# Properties predicted by machine learning for materials that may not exist (not first-principles results)

Crystal, Symmetry, Case, Theory, Remark, Result
FLaO3Sr2, #129, -, ML-r2SCAN meta-GGA, -, incompressibility 87 GPa
Hf0.89B0.11 glass (2.632 g/cm3), -, -, ML-r²SCAN+rVV10, a learned potential made the glass, modulus of elasticity 112 GPa
O2P, #14, "O vacancy (V_O) diffusion, ion charge: -2, path: the easiest", ML-r²SCAN+U on a learned potential's paths, -, migration energy barrier 0.76 eV
Se0.59Sb0.24Ge0.17 glass, -, -, ML-r²SCAN+rVV10, a learned potential made the glass, modulus of elasticity 18.9 GPa
CuSe3O9, Cc, -, ML-r2SCAN meta-GGA, -, incompressibility 24.8 GPa
amorphous SiO2/HfO2 with an oxide layer of 50% Ce and 50% Ge, -, -, ML-r2SCAN meta-GGA, a learned potential made the glass; this method failed a lab check; the HfO2 is largely crystalline, threshold voltage shift -0.401 V
Sr3CaAs2O9, P-3m1, -, ML-r2SCAN meta-GGA, -, effective mass of electrons 0.31 m₀
CoFeO3, #62, "(121) facet, from the bulk band edges", ML-HSE06 hybrid DFT, -, ionization energy 7.77 eV
Fe3LaPt2, #191, (30-31) facet, ML-r2SCAN meta-GGA, -, E_surf 1.54 J/m²
Ga4MgNiO8, #160, "Mg vacancy (V_Mg) diffusion, ion charge: 3, path: the easiest", ML-HSE06 on a learned potential's paths, -, migration energy barrier 1.12 eV
KO8V3, #14, (001) facet, ML-r2SCAN meta-GGA, -, ionization energy 6.70 eV
Ir2Si–ZnS(110) interface, -, -, ML-r²SCAN with HSE06 band edges, this method failed a lab check, electron Schottky barrier 1.52 eV
Na2BaCd4, I4/mmm, -, ML-r2SCAN meta-GGA, -, modulus of elasticity in shear 10.6 GPa
amorphous Si65Mo17B10Sb8 oxide, -, -, ML-r²SCAN+rVV10, a learned potential made the glass, mass density 2.93 g/cc
C5Mo2Ti4, #12, "V_Ti^0, under titanium-rich conditions", ML-r2SCAN meta-GGA, -, energy of formation 5.41 eV
CuInS2, #122, "Cu vacancy (V_Cu) diffusion, ion charge: 1, path: the easiest", ML-r²SCAN on a learned potential's paths, -, migration energy barrier 1.18 eV
ordered Ba1.5Sr1.5CaGeN4, #2, -, ML-r2SCAN meta-GGA, -, formation energy -0.81 eV atom⁻¹
LaSb–a-Al2O3 interface, -, -, ML-r2SCAN meta-GGA, a learned potential made the glass; this method failed a lab check, effective metal work function 3.38 eV
La2ZnPd4As3, P-4m2, -, ML-r2SCAN meta-GGA, -, formation energy -0.97 eV atom⁻¹
ordered Ge0.125Si0.875, #215, Sb_Ge, ML-r²SCAN with HSE06 band edges, further charges may be stable, (+/0) donor level above the valence band 0.92 eV
Te0.78Ga0.13Se0.06As0.03 glass, -, -, an ML model of a learned potential, -, mass density 5.51 g/cc
amorphous Si51Y25Sc18Ti6 oxide, -, -, ML-HSE06 hybrid DFT, a learned potential made the glass, predicted E_g including tail states 4.98 eV
amorphous Sb78P22 oxide, -, -, ML-r2SCAN meta-GGA, a learned potential made the glass, low-frequency dielectric constant 14.4
"Ge0.21875Si0.78125/Mg0.0625Zn0.9375Se heterojunction, pseudomorphic on Si0.75Ge0.25(001)", -, -, ML-HSE06 + spin-orbit coupling, this method failed a lab check, valence-band edge of Si0.78125Ge0.21875 above that of Zn0.9375Mg0.0625Se 0.74 eV
LaTa–a-ZrO2 interface, -, -, ML-r2SCAN meta-GGA, a learned potential made the glass, work of adhesion W_ad for rigid separation 3.37 J/m²
LaFeIr, Imma, -, ML-r2SCAN meta-GGA, -, formation energy -0.41 eV atom⁻¹
Ag4AsGa2ScSe8, #1, -, ML-r²SCAN and r²SCAN+rVV10, -, static ε_r 13.9
"NaSbO3/SrSnO3 heterojunction, pseudomorphic on LaInO3(001)", -, -, an ML model of a dielectric-dependent hybrid + spin-orbit coupling, this method failed a lab check, conduction-band edge of SrSnO3 above that of NaSbO3 1.36 eV
CuMg23O48ReW7, #2, -, ML-r²SCANh, -, predicted bandgap 1.57 eV
CaGa2Te4, Fddd, "neutral Te vacancy, Te-rich", ML-r²SCAN+rVV10, -, energy of formation 2.18 eV
triclinic In4Sn3O12(001) on tetragonal MgSiAs2(110), -, -, ML-r²SCAN+rVV10 with HSE06 band edges, -, valence-band edge of In4Sn3O12 above that of MgSiAs2 -2.60 eV
Ge0.35Se0.35Si0.18Te0.12 glass, -, -, ML-HSE06 hybrid DFT, a learned potential made the glass, predicted band gap E_g excluding band-tail states 1.73 eV